# Properties predicted by machine learning for materials that may not exist (not first-principles results)

We ran ML-r2SCAN+rVV10 on CaO-Ga2O3-In2O3 glass (molar ratio 67.5:29.1:3.3) (remark: a learned potential made the glass) and found that its density is 4.11 g/cm³.
We ran ML-r2SCAN+rVV10 on Te77Ga12Ge11 glass (remark: a learned potential made the glass) and found that its density is 5.46 g/cm³.
When In2O3-SnO2-GeO2 glass (31.1 mol% SnO2 and 4.9 mol% GeO2, balance In2O3) is calculated with ML-r2SCAN+rVV10 (remark: a learned potential made the glass), the density is 6.78 g/cm³.
We ran ML-r2SCAN+rVV10 on amorphous Ga52Sn48 oxide (remark: a learned potential made the glass) and found that its density is 6.04 g/cm³.
We ran ML-r2SCAN+rVV10 on Y0.56Si0.39B0.05O1.01N0.45 glass (remark: a learned potential made the glass) and found that its density is 4.25 g/cm³.
We ran ML-r2SCAN+rVV10 on glassy B₀.₅₉Si₀.₄₁O₀.₆₈₂N₀.₆₈₂ (remark: a learned potential made the glass) and found that its density is 2.23 g/cm³.
When Hf0.69Si0.28Mg0.03O1.48N0.33 glass is calculated with ML-r2SCAN+rVV10 (remark: a learned potential made the glass), the density is 7.60 g/cm³.
We ran ML-r2SCAN+rVV10 on Hf0.41B0.38Ti0.21O0.74N0.71 glass (remark: a learned potential made the glass) and found that its density is 6.40 g/cm³.
When amorphous Si56B44 oxynitride with 40% N is calculated with ML-r2SCAN+rVV10 (remark: a learned potential made the glass), the density is 2.28 g/cm³.
We ran ML-r2SCAN+rVV10 on amorphous Ge75Ga25 oxide (remark: a learned potential made the glass) and found that its density is 3.97 g/cm³.
When amorphous Sb65Zr35 oxide is calculated with ML-r2SCAN+rVV10 (remark: a learned potential made the glass), the density is 5.57 g/cm³.
When amorphous Hf58Mo24Ta18 oxide is calculated with ML-r2SCAN+rVV10 (remark: a learned potential made the glass), the density is 7.78 g/cm³.
When Ga2O3-ZnO-Al2O3 glass (molar ratio 27.6:50.7:21.6) is calculated with ML-r2SCAN+rVV10 (remark: a learned potential made the glass), the density is 4.62 g/cm³.
When Si0.53Al0.3Ti0.17O1.49N0.24 glass is calculated with ML-r2SCAN+rVV10 (remark: a learned potential made the glass), the density is 2.82 g/cm³.
When Al2O3-doped SiO2 glass (1.5 mol% Al2O3) is calculated with ML-r2SCAN+rVV10 (remark: a learned potential made the glass), the density is 2.22 g/cm³.
When Te44Sb21Ge19Se16 glass is calculated with ML-r2SCAN+rVV10 (remark: a learned potential made the glass), the density is 5.45 g/cm³.